Estimated by a model fitted to DFT

Task: estimate the ML-r²SCAN+rVV10 result for MgF$_2$(100)/Mg$_2$Si(111).
Answer: work of separation 0.5 J/m²

Task: estimate the ML-r²SCAN+rVV10 result for Ni(111)/V$_3$Sb(110).
Answer: work of separation 4.7 J/m²

Q: What does ML-r²SCAN+rVV10 give for NaCl(001) covered by CoAl(110) (remark: this method failed a lab check: a work of adhesion's change between two substrates)?
A: The work of separation is 0.3 J/m².

Q: What does ML-r²SCAN+rVV10 give for TiO2-terminated BaTiO$_3$(001) covered by Sr(111) (remark: this method failed a lab check: a work of adhesion's change between two substrates)?
A: The work of separation is 2.3 J/m².

Task: estimate the ML-r²SCAN+rVV10 result for Ta$_5$B$_6$(010)/Pt(111).
Answer: work of separation 5.8 J/m²

Task: estimate the ML-r²SCAN+rVV10 result for Fd-3m ScNi2(100) on R-3m PdCoO2(0001).
Answer: work of separation 4.8 J/m²

Q: What does ML-r²SCAN+rVV10 give for FePt(001)/cubic TaN(100)?
A: The work of separation is 3.4 J/m².

Q: What does ML-r²SCAN+rVV10 give for BaSiO$_3$(001)/CdBr$_2$(0001)?
A: The work of separation is 0.3 J/m².

Q: What does ML-r²SCAN+rVV10 give for LiPd(10$\bar{1}$1)/ThTe(110)?
A: The work of separation is 1.9 J/m².

Q: What does ML-r²SCAN+rVV10 give for YNi$_2$(100)/Cs$_2$PbCl$_6$(100) (remark: this method failed a lab check: work of separation)?
A: The work of separation is 2.5 J/m².

Q: What does ML-r²SCAN+rVV10 give for BiTi$_8$O$_7$(010)/Ta$_2$Ni(101)?
A: The work of separation is 3.2 J/m².

Q: What does ML-r²SCAN+rVV10 give for ThNi$_2$(10$\bar{1}$1)/LaTaO$_4$(001) (remark: this method failed a lab check: work of separation)?
A: The work of separation is 1.7 J/m².